Ni (001) bonded to YTaO4 (−111) / ML-r2SCAN+rVV10 with HSE06 band edges / n-type Schottky barrier: 1.9 eV
amorphous S33Al38Se29 / ML-r2SCAN with HSE06's shift (remark: a learned potential made the glass; this method failed a lab check) / estimated Tauc gap: 3.0 eV
CrMo2O6 (space group P4_2/mnm) / ML-r2SCAN+U and HSE06 / optical dielectric constant: 7.7
CdS (000-1)–ScAg4 interface / ML-r2SCAN with HSE06 band edges (remark: this method failed a lab check) / n-type Schottky barrier: 0.2 eV